Compound & Functional & Remark & Work of separation (WoS) [J m⁻²] \\
\hline
Nb(110) on TaB(101) (CrB structure) & ML-r2SCAN+rVV10 & this method failed a lab check & 4.62 \\
Pd(001) on MoSi2(101) (molybdenum disilicide structure) & ML-r2SCAN+rVV10 & this method failed a lab check & 4.47 \\